Crystal	Symmetry	Functional	Remark	Result
P-3m1 PtSe2(0001) on Cmcm BaZnOS(010)	-	ML-r2SCAN+rVV10 with HSE06 band edges	this method failed a lab check	φ$_{Bn}$ 1.9 eV
Mg$_3$Ni$_2$Si(100) surface	No. 227	an ML model of the study of adsorption in HSE06 (starting from r2SCAN's structures)	-	energy of chlorine adsorption with the Heyd–Scuseria–Ernzerhof (HSE06) functional -2.2 eV
bilayer As2SO6	-	ML-r2SCAN+rVV10	this method failed a lab check	work of separation W$_{sep}$ 0.31 J/m2
SnKF$_3$	No. 198	ML-DFT (r2SCAN)	-	conduction-band effective mass 1.7 m₀